Estimates from a network trained on simulations for real and hypothetical materials (not simulated directly)

Compound  Space group  Method  Remark  Result
a-Er0.6Sc0.4O1.5/Ge gate stack  -  ML-r²SCAN with hybrid band edges  a learned potential made the glass; this method failed a lab check; 4f levels left out  conduction-band offset (Er0.6Sc0.4O1.5 minus Ge) 2.72 eV
BaRaY2S5  I-4m2  ML-HSE06 hybrid DFT  -  high-frequency dielectric constant ε∞ 5.34
C2/m Ni3Sn4(001) on C2/m CuAl(001), fit 2  -  ML-r²SCAN+rVV10  this method failed a lab check  work per unit area to separate the interface into two free surfaces 2.46 J m⁻²
Hf3Zr2Ge  Cmmm  ML-r2SCAN meta-GGA  -  formation enthalpy -0.24 eV per atom